Surrogate-model predictions for known or invented materials (not simulated directly)

With ML-DFT-r2SCAN, we obtain for Sc6PtAl5 (P2/m) a hyperbolic spectral bandwidth Δ(ħω) of 0.000 eV.
With ML-DFT-r2SCAN, we obtain for LaPtAg (P321) a hyperbolic spectral bandwidth Δ(ħω) of 0.000 eV.